* lanthanum rhodium gallium antimonide (La2Rh4GaSb3) (space group P-4m2, #115): ML-r²SCAN visible light transmission (VLT) through a 10 nm film 34.2 %
* neptunium iron iridium boride (Np2FeIr4B4) (space group P4/nmm, #129): ML-r²SCAN visible light transmission (VLT) through a 10 nm film 20.9 %